Properties predicted by machine learning for materials that may not exist

ML-r2SCAN+rVV10 predicts that the cubic RuGe(100)/orthorhombic BaPdS₂(110) interface (remark: this method failed a lab check) has a work of separation W_sep of 1.23 J m⁻². ML-r2SCAN+U+rVV10 gives KCr2F12 (P-1) an estimated bandgap energy of 0.35 eV. ML-r2SCAN+rVV10 gives Cu₆NbPd₁₀Te₁₂Ti₂ (#166) an ωp of 2.02 eV. ML-r²SCAN gives Hf5CuC4 (R3m) a bulk modulus of 189 GPa. ML-RPBE predicts that the (110) Ga₃Rh₄Sr₂Zn surface (#6) has a H adsorption energy (RPBE) of -0.54 eV. ML-HSE06 gives an ytterbium atom occupying a lithium lattice site (Yb_Li) in lithium ditungstate (#2) (remark: further charges may be stable) an ε(+1/0) − Ev of 4.47 eV. ML-HSE06 gives C₁₂H₈N₄O (#43) an estimated bandgap energy of 3.66 eV. ML-r²SCAN gives the (211) surface of La4IrCd6Sn6 (Im-3m) an electron work function of 3.67 eV.